These notes report only estimates from a machine-learned model of what the named methods would give, not calculations or measurements. Some random noise has been added.

The ML-predicted HSE06 result for the trap binding energy (last interstitial only, all species neutral, positive if trapped) of an interstitial Ru atom held at a monovacancy with three S substituted in its first shell in silicon is 1.46 eV.
Our ML-predicted r2SCAN+rVV10 estimate of the relaxed work of separation (cost per unit area of detaching the film, with the impurity on the more favourable face) for an interface holding a sheet density of 1.4e15 P atoms per cm² between Ni(111) and zircon-type ZrSiO4(101) (remark: this method failed a lab check: a work of adhesion's change between two substrates) is about 0.53 J/m2.
ML-predicted r2SCAN predicts the minimum segregation energy (interface minus semiconductor interior, at the most favourable site) for the F interstitial where ZrGe2 meets SiGe(001) (remark: an idealized interface) to be about -0.9 eV.
The ML-predicted HSE06 neutral binding energy (referenced to the two isolated neutral defects, positive if pairing is favoured) for a single vanadium atom replacing Zn in the first coordination shell of Be at a site normally held by Zn in wurtzite ZnO is about 0.8 eV.
For the Bi(0001)/NiSi(011) (MnP structure) interface after the addition of 12.9 atoms of Cl per square nanometre (remark: not checked against measurements), the relaxed film-substrate work of separation at the ML-predicted r2SCAN level of theory is 0.31 J/m².
ML-predicted r2SCAN predicts the relaxed work of separation for an overlayer of Fe(110) on Al-ended LiAlO2(101) (γ-LiAlO2 structure) with O at an areal density of 12.0 nm^-2 at the buried interface (remark: not checked against measurements) to be about 0.5 J/m².
According to ML-predicted HSE06, the incremental binding energy (separate cluster and interstitial minus the combined complex, all neutral) for Ge containing interstitial Hf attached to the Mg3V complex equals about 2.7 eV.
The ML-predicted HSE06 data give the pair binding energy (neutral charge states, negative if unbound) for an extra Cr atom between lattice sites paired with the Si_Ti substitutional defect at nearest-neighbour distance in anatase TiO2 as 0.8 eV.
Note that the ML-predicted HSE06 interstitial trapping energy (energy before capture minus energy after, neutral charge states throughout) for the Nb interstitial added to a single Bi4V defect in Ge is 0.5 eV.
The entry for SiGe, ordered as zinc blende (the real alloy is random) with the F interstitial sitting right next to one P atom in place of a host Si atom (remark: all defects neutral) records the ML-predicted HSE06 defect-defect binding energy as 1.54 eV.
Applied to a single Zr interstitial at the Si(001) face beneath a layer of amorphous Lu0.8Ti0.2O1.6 (remark: an idealized interface; a learned potential made the glass), ML-predicted r2SCAN gives the bulk-to-interface segregation energy as -1.00 eV.
Q: What is the ML-predicted r2SCAN relaxed work of adhesion for Ag(001)/MgF2(100) (rutile structure) with Mn at 0.40 monolayer coverage between film and substrate (remark: not checked against measurements)? A: 0.4 J/m².
For the interfacial work of separation (both surfaces relaxed, impurity retained by the one that binds it more strongly) for rhenium diboride-type ReB2(10-10) coated with NiAl(110), with B at 0.56 monolayer coverage at the boundary (remark: this method has passed no lab check, and failed one on pairs that react), the ML-predicted r2SCAN+rVV10 value is 3.72 J/m2.
Entry for an interstitial Zn atom at the boundary between Si(111) and a film of W5Si3 (remark: an idealized interface): ML-predicted r2SCAN bulk-to-interface transfer energy (dopant energy at the best interface site minus that in the semiconductor) = -2.0 eV.
In the case of the 1NN complex of Cd on a host lattice site with an interstitial Pd atom in silicon, the pair binding energy (neutral charge states, negative if unbound) from ML-predicted HSE06 is 1.59 eV.
For the interfacial segregation energy for substitutional P at the boundary between Si(001) and a film of NiAs2 (remark: an idealized interface), the ML-predicted r2SCAN value is -0.8 eV.
Q: What is the ML-predicted r2SCAN relaxed adhesion energy (work per area to split the interface, minimized over which surface keeps the impurity) for HfSi2(101) (C49 structure) coated with Al(111), with O at 2.0 atoms per nm² at the boundary (remark: not checked against measurements)? A: 1.6 J/m².
The ML-predicted r2SCAN result for the bulk-to-interface transfer energy (dopant energy at the best interface site minus that in the semiconductor) of TiNi2Ga (relaxed from COD 1522461) on Ge(110) with a single Zn interstitial at the interface (remark: an idealized interface) is about -1.7 eV.
